(NH₄)₂In₂Nd₂P₄O₁₆(OH)₂ (P-1) by ML-r2SCAN (remark: 4f levels left out) => Eg (r2SCAN, no SOC) 4.93 eV
LiCaBS₃ (Pnma) by ML-r2SCAN => Eg (r2SCAN, no SOC) 2.75 eV
Ge₁₀H₂₀N₆NiO₈S₂ (P-1) by ML-r2SCAN => Eg (r2SCAN, no SOC) 2.42 eV
Cs₂Rb₃Lu₅Po₁₀ (R-3m) by ML-r2SCAN => Eg (r2SCAN, no SOC) 1.26 eV
KInCl₂F₂ (P4/mmm) by ML-r2SCAN => Eg (r2SCAN, no SOC) 4.07 eV
Sr3Se2Br2 (R-3m) by ML-r2SCAN => Eg (r2SCAN, no SOC) 3.42 eV
SrAgP (I4₁md) by ML-r2SCAN => Eg (r2SCAN, no SOC) 0.35 eV
C₁₃I₁₁BrCuTa₃ (Cmc2₁) by ML-r2SCAN => Eg (r2SCAN, no SOC) 0.88 eV